Rough figures, taken from calculations and perturbed at random

compound  symmetry  case  method  remark  result
HfO2  Pca21  Ta on Hf's site next to interstitial H  approximate HSE06 hybrid DFT  -  trap depth Ec − Et (2+/0) 2.05 eV
cubic CaF₂  -  Na on the Ca site next to O on the F site  approximate HSE06 hybrid DFT  the host may rearrange around Na_Ca–O_F(+1)  trap level Et − Ev (2+/+) 0.46 eV
GaAs  -  Mg on the Ga site next to O on the As site  approximate HSE06 hybrid DFT  -  association energy (positive = bound) for Mg_Ga⁻ + O_As⁰ → (Mg_Ga–O_As)⁻ 1 eV
GaN  -  Ge on the Ga site next to Sn on the Ga site  approximate HSE06 hybrid DFT  -  association energy (positive = bound) for neutral defects -0.42 eV